These notes report only estimates from a machine-learned model of what the named methods would give, not calculations or measurements. Some random noise has been added.

The ML-estimated HSE06 result for the stepwise interstitial binding energy of interstitial Ti held at a single GaV defect in Ge (remark: all defects neutral) is 3.2 eV.
With exchange and correlation described by ML-estimated HSE06, the pair binding energy (energy of the isolated neutral defects minus that of the neutral pair) for the first-neighbour pair formed by the O-on-Si substitution and Fe at an interstitial site in Si (Fd-3m) is 2.06 eV.
In the case of a complex of a single Nb interstitial and the N interstitial at nearest-neighbour separation in silicon, the binding energy (neutral pair relative to its separate neutral parts, positive if bound) from ML-estimated HSE06 is about 1.7 eV.
The table lists the ML-estimated HSE06 binding energy (drop in energy from two distant neutral defects to one neutral pair) for interstitial W adjacent to one Co atom in place of a host Si atom in SiGe, ordered as zinc blende (the real alloy is random) as about 2.0 eV.
Applied to a dopant-vacancy complex of composition C3InV in silicon (remark: all defects neutral), ML-estimated HSE06 gives the cumulative binding energy as 3.0 eV.
When SiGe (F-43m) with vanadium at an interstitial site sitting right next to H substituting for Ge (remark: all defects neutral) is treated with ML-estimated HSE06, the pair binding energy is 3.1 eV.
The ML-estimated HSE06 data give the binding energy (cost of moving the two defects far apart, all species neutral) for the first-neighbour pair formed by an interstitial Ag atom and N on the Ge sublattice in Ge (Fd-3m) as 1.0 eV.
For a complex of interstitial Ru and a single C atom replacing Si at nearest-neighbour separation in SiGe, ML-estimated HSE06 gives the pair stabilization energy (energy saved by combining two neutral defects into a neutral complex) as 0.04 eV.
If you need the defect-pair binding energy for one Al atom in place of a host Si atom and one Cu atom in place of a host Ge atom in adjacent positions in the SiGe lattice (remark: all defects neutral), ML-estimated HSE06 gives about 0.67 eV.
Turning to the first-neighbour pair formed by O substituting for Ge and Cr at a site normally held by Ge in Ge (Fd-3m), the ML-estimated HSE06 pair binding energy (neutral charge states, negative if unbound) amounts to about 2.5 eV.
Note on a vacancy decorated with one Te on adjacent substitutional sites in silicon with interstitial Ti attached: capture energy (drop in energy on adding one neutral interstitial to the neutral cluster) with ML-estimated HSE06 is 2.8 eV.
The ML-estimated HSE06 data give the pair binding energy (neutral charge states, negative if unbound) for SiGe (F-43m) with the O_Ge substitutional defect sitting right next to one vanadium atom in place of a host Si atom as about 2.2 eV.
The predicted interstitial-to-cluster binding energy for the complex formed when a single Cr interstitial joins a complex of one vacancy and two P on adjoining lattice sites in Si (remark: all defects neutral), using ML-estimated HSE06, is about 3.09 eV.
The pairing energy (isolated neutral defects minus neutral pair, positive if bound) for Li at an interstitial site and the Na interstitial in adjacent positions in the SiGe (F-43m) lattice, according to ML-estimated HSE06, is 0.7 eV.
Checked the ML-estimated HSE06 pairing energy (isolated neutral defects minus neutral pair, positive if bound) for H on the Ge sublattice immediately neighbouring Sc at an interstitial site in SiGe, ordered as zinc blende (the real alloy is random) and got about 2.82 eV.
ML-estimated HSE06 defect-pair binding energy for a complex of substitutional vanadium on the Si site and the Si monovacancy at nearest-neighbour separation in SiGe (F-43m) (remark: all defects neutral): 2.32 eV.
ML-estimated HSE06 predicts the neutral-pair binding energy (positive when the pair is more stable than its separate neutral parts) for the nearest-neighbour configuration of the Li_Ge substitutional defect and Ba on the Ge sublattice in SiGe, ordered as zinc blende (the real alloy is random) to be 1.86 eV.
Within ML-estimated HSE06, the neutral-pair binding energy for a pair of adjacent defects in SiGe, ordered as zinc blende (the real alloy is random) comprising one Ba atom in place of a host Si atom and Ru occupying one Ge site comes to 2.05 eV.
